Estimated by a model fitted to DFT

According to surrogate r²SCAN+rVV10, hexagonal Tc(0001) on rhombohedral Cs₂O(0001) (remark: this method failed a lab check: work of separation) has a work of separation of 0.61 J m⁻².

According to surrogate r²SCAN+rVV10, Im-3m W(111) on I4/mcm Zr2Ni(110) has a work of separation of 4.55 J m⁻².

According to surrogate r²SCAN+rVV10, I4/mmm ZrH2(101) on P63/mmc Ta2AlC(0001) has a work of separation of 3.44 J m⁻².

At the surrogate r²SCAN+rVV10 level, orthorhombic Ir₂Si(001) on monoclinic MnPS₃(001) (remark: this method failed a lab check: work of separation) shows a work of separation of 0.81 J m⁻².

At the surrogate r²SCAN+rVV10 level, P63/mmc Dy(0001) on P63/mmc Nb2AlC(0001) shows a work of separation of 3.47 J m⁻².

At the surrogate r²SCAN+rVV10 level, I4/mmm Pt2Si(101) on Pmmn Cu3Al(100) shows a work of separation of 2.86 J m⁻².

According to surrogate r²SCAN+rVV10, tetragonal PdHg(111) on rock-salt ErAs(100) has a work of separation of 1.72 J m⁻².

According to surrogate r²SCAN+rVV10, Fm-3m GdSb(100) on Fd-3m Pd13Te3(100) has a work of separation of 2.53 J m⁻².

At the surrogate r²SCAN+rVV10 level, C2/c ZnSiO3(110) on P21/m HfSe3(001) shows a work of separation of 0.26 J m⁻².

According to surrogate r²SCAN+rVV10, cubic CeO₂(110) on palmierite-type Sr₃V₂O₈(011̄2) has a work of separation of 1.27 J m⁻².

At the surrogate r²SCAN+rVV10 level, Pnma CoB(210) on Pnma LaScO3(100) (remark: this method failed a lab check: work of separation) shows a work of separation of 1.44 J m⁻².

At the surrogate r²SCAN+rVV10 level, I4/mmm VNi3(101) on Fm-3m Fe3Al(110) shows a work of separation of 4.76 J m⁻².

According to surrogate r²SCAN+rVV10, Pm-3m ThTe(111) on P21/c Pt5Se4(001) has a work of separation of 2.97 J m⁻².

At the surrogate r²SCAN+rVV10 level, bcc Na(110) on orthorhombic ThSe₂(100) (remark: this method failed a lab check: work of separation) shows a work of separation of 0.93 J m⁻².

At the surrogate r²SCAN+rVV10 level, tetragonal Ta₂Ni(101) on tetragonal LaCuOS(101) (remark: this method failed a lab check: work of separation) shows a work of separation of 2.62 J m⁻².

At the surrogate r²SCAN+rVV10 level, hexagonal C(0001) on rhombohedral AlF₃(101̄1) (remark: this method failed a lab check: work of separation) shows a work of separation of 0.2 J m⁻².

According to surrogate r²SCAN+rVV10, orthorhombic BaCl₂(001) on orthorhombic SrCaGe(001) has a work of separation of 0.91 J m⁻².

At the surrogate r²SCAN+rVV10 level, β′-NbRu(101) on orthorhombic Pd₃Te₂(010) shows a work of separation of 2.93 J m⁻².

At the surrogate r²SCAN+rVV10 level, Cmcm YGe3(001) on P42/nmc HfO2(100) (remark: this method failed a lab check: work of separation) shows a work of separation of 1.06 J m⁻².

According to surrogate r²SCAN+rVV10, P63/mmc Mg(10-10) on P213 CoSi(100) has a work of separation of 2.19 J m⁻².

According to surrogate r²SCAN+rVV10, the CuAu(101)/α-cristobalite-type SiO₂(111) interface (remark: this method failed a lab check: a work of adhesion's change between two substrates) has a work of separation of 0.51 J m⁻².

According to surrogate r²SCAN+rVV10, orthorhombic LaRh(010) on fluorite CaF₂(110) (remark: this method failed a lab check: work of separation) has a work of separation of 0.96 J m⁻².

At the surrogate r²SCAN+rVV10 level, bcc W(100) on β-TeO₃(011̄2) (remark: this method failed a lab check: work of separation) shows a work of separation of 6.95 J m⁻².

According to surrogate r²SCAN+rVV10, orthorhombic PdSi(101) on hexagonal ScTe(101̄0) has a work of separation of 1.03 J m⁻².